Surrogate-model predictions

| Compound | Space group | Case | Theory | Result |
|---|---|---|---|---|
| germanium | - | 1NN complex of the Al_Ge substitutional defect with interstitial Cr | estimated HSE06 | binding energy (positive if they attract) (Fermi level at mid-gap) 0.62 eV |
| wurtzite BeO | - | interstitial F next to interstitial K | surrogate HSE06 | binding energy in the neutral charge state 7.81 eV |
| zinc-blende ZnS | - | B replacing a Zn atom next to Na on the Zn site | ML-estimated HSE06 | neutral complex dissociation energy 4.02 eV |
| wurtzite AlN | - | vacancy left by a missing Al atom directly beside the As_N substitutional defect | ML-estimated HSE06 | fixed-charge binding energy for As_N(+3) + v_Al(+1) → As_N–v_Al(+4) 6.4 eV |
| monoclinic HfO2 | P21/c | Lu at a Hf site next to N substituting for O | ML-estimated HSE06 | neutral binding energy 1.63 eV |
| diamond | - | V_C-N_i complex | ML-predicted HSE06 | binding energy of the complex formed via v_C(+1) + N_i(+1) → v_C–N_i(+2) 5.91 eV |
| zinc-blende GaP | F-43m | single P vacancy next to a single Sr atom replacing Ga | ML-estimated HSE06 | reaction energy gain for Sr_Ga(-1) + v_P(+1) → Sr_Ga–v_P(0) 1.78 eV |
| zinc-blende InP | F-43m | N_P-K_i complex | ML-predicted HSE06 | binding energy when E_F lies at the conduction band's bottom 0.05 eV |
| cubic CaF2 | - | nearest-neighbor pair of an extra, interstitial Be atom and Lu on the Ca site | estimated HSE06 | pair binding energy (Lu_Ca(-1) + Be_i(0) → Lu_Ca–Be_i(-1)) 0.38 eV |
| 2H-MoS2 | P63/mmc | Al on Mo's site next to P on Mo's site | ML-predicted HSE06 | binding energy of the -2 complex 0.14 eV |
| alpha-quartz SiO2 | - | complex of a P_O substitution and substitutional Re on the Si sublattice | estimated HSE06 | stabilization energy of the pair in P_O(0) + Re_Si(+1) → P_O–Re_Si(+1) 2.23 eV |
| monoclinic ZrO2 | P21/c | 1NN complex of Nb occupying one Zr site with an extra Be atom between lattice sites | ML-estimated HSE06 | binding energy, neutral complex from neutral partners 0.41 eV |
| cubic Sc2O3 | - | La on Sc's site next to interstitial N | surrogate HSE06 | binding energy of the complex formed via La_Sc(0) + N_i(+1) → La_Sc–N_i(+1) 0.39 eV |
| 2H-WSe2 | P63/mmc | Cl interstitial next to an extra, interstitial Cu atom | ML-estimated HSE06 | binding energy (positive if they attract) (between neutral defects) 0.74 eV |
| bulk hexagonal BN | - | lanthanum at a boron site next to oxygen replacing a nitrogen atom | ML-HSE06 | neutral-state association energy 3.26 eV |
| wurtzite GaN | - | single K interstitial next to Zn on the Ga sublattice | ML-predicted HSE06 | binding energy (positive if they attract) (between neutral defects) 3.58 eV |
| HfSiO4 | I41/amd | La_Hf-Y_Hf complex | ML-predicted HSE06 | fixed-charge binding energy (q = -2) -0.32 eV |
| bixbyite In2O3 | - | Ag_In-Li_In complex | ML-predicted HSE06 | charge-conserving binding energy for Ag_In(0) + Li_In(-1) → Ag_In–Li_In(-1) 1.09 eV |
| zinc-blende GaAs | - | Sb_Ga-Sr_Ga pair | ML-predicted HSE06 | binding energy evaluated at mid-gap 0.55 eV |
| sinoite (Si2N2O) | - | Ni atom at an interstitial site beside a F atom occupying a N site | ML-predicted HSE06 | binding energy (positive if they attract) (F_N(+2) + Ni_i(+1) → F_N–Ni_i(+3)) -1.58 eV |
| crystalline InGaZnO4, with Ga and Zn ordered in rows | - | nearest-neighbor pair of a missing O atom and a Sr atom occupying a Ga site | ML-predicted HSE06 | E_B (neutral) 2.74 eV |
| tetragonal SrTiO3 | I4/mcm | nearest-neighbour pair of the Co_i defect and Si occupying one O site | ML-estimated HSE06 | binding energy with pair and constituents neutral 1.2 eV |
| monoclinic Ga2O3 | - | first-neighbour pair formed by an empty O lattice site and an interstitial Li atom | surrogate HSE06 | energy released by the reaction v_O(+2) + Li_i(+1) → v_O–Li_i(+3) -0.56 eV |
| cubic AlAs | - | S on As's site next to interstitial Al | ML-predicted HSE06 | energy gain upon S_As(+1) + Al_i(+1) + 2 e⁻ → S_As–Al_i(0) 0.58 eV |